Surrogate-model predictions

We ran ML-predicted HSE06 on the N-on-C substitution in the first coordination shell of Zn at a site normally held by C in 4H-SiC and found that its charge-conserving binding energy for N_C(+1) + Zn_C(-2) → N_C–Zn_C(-1) is 1.21 eV.